A fitted model's guesses for real and hypothetical materials (not first-principles results).

[ML-r2SCAN meta-GGA] orthorhombic Sc1 Se1 Te2 (Cmcm, No. 63): plasma energy in r2SCAN = 6.69 eV
[ML-r²SCAN with hybrid band edges] Si covered by a-B0.6Sn0.4O1.46N0.16 (remark: a learned potential made the glass; this method failed a lab check): electron barrier = 0.63 eV
[ML-r²SCAN+rVV10] orthorhombic ZnGeN2(010) on a hexagonal ScB2(10-11) substrate (remark: this method failed a lab check): work of separation = 2.86 J/m²
[ML-r2SCAN meta-GGA] monoclinic F3 Gd3 O12 S1 Se2 (C2/c, No. 15): shear modulus = 33.9 GPa
[ML-r2SCAN meta-GGA] Rh2P/β-Ga2O3(001): interface energy = 1.80 J/m²
[ML-r²SCAN+rVV10 with HSE06 band edges] NiSi2(110)–1L-BiOBr interface (remark: this method failed a lab check): electron barrier = -0.19 eV
[ML-r²SCAN+rVV10] β-Lu2Si2O7(110) on a cubic La(100) substrate (remark: this method failed a lab check): work of separation = 1.40 J/m²
[ML-HSE06 + SOC] In0.5Ga0.5As/In0.4375Al0.125Ga0.4375As on InP(001) (remark: this method failed a lab check): hole barrier from the first layer into the second = 0.05 eV